Compound  Functional  Interface dipole potential step ΔV [eV]
cubic GeTe (110) on top of cubic Rb₂SnCl₆ (111), lattice match 2  ML-r2SCAN+rVV10  0.11
tetragonal Ti₄O₅ (001) on top of tetragonal LaSF (001)  ML-r2SCAN+rVV10  -2.29
monoclinic Y₂GeO₅ (110) on top of rhombohedral CaCN₂ (011̄2)  ML-r2SCAN+rVV10  0.76
orthorhombic TiGe₂ (010) on top of cubic GaAs (111)A, lattice match 2  ML-r2SCAN+rVV10  0.10
Fm-3m Ni(100) on R-3 ZnPdF6(01-12)  ML-r2SCAN+rVV10  -2.87
cubic Pt (111) on top of hexagonal BN (0001), lattice match 2  ML-r2SCAN+rVV10  0.97
P63/mmc Al5C3N(0001) on Fm-3m CaTe(100)  ML-r2SCAN+rVV10  -0.04
hexagonal CdS (0001)A on top of cubic SrTiO₃ (100)  ML-r2SCAN+rVV10  0.35
TiO₂ (100) [P4₂/mnm] on top of cubic Cu₃NbSe₄ (110)  ML-r2SCAN+rVV10  0.55
cubic Rh (100) on top of orthorhombic SrGd₂O₄ (001)  ML-r2SCAN+rVV10  1.49
monoclinic ZrTe₃ (001) on top of tetragonal SrTiN₂ (001)  ML-r2SCAN+rVV10  2.17
cubic Cs₂PbCl₆ (111) on top of tetragonal CuGaSe₂ (103)  ML-r2SCAN+rVV10  0.27
cubic Cu (111) on top of cubic CaO (100)  ML-r2SCAN+rVV10  2.39
orthorhombic Zn₂PN₃ (100) on top of tetragonal CuInS₂ (101)  ML-r2SCAN+rVV10  -0.57
C2/c Ta2O5(111) on P4/mmm TlAlF4(001)  ML-r2SCAN+rVV10  0.85
P-3m1 CaMg2Sb2(10-11) on P42/nmc ZrO2(100), fit 4  ML-r2SCAN+rVV10  0.92